These calculated values have been blurred a little, so none is exact

approximate HSE06 hybrid DFT run on monoclinic HfO2 (P21/c), La on Hf's site next to Lu on Hf's site (remark: the host may rearrange around La_Hf–Lu_Hf(+1); the host may rearrange around La_Hf–Lu_Hf(0)) finished: ε(+1/0) − E_v = 0.9 eV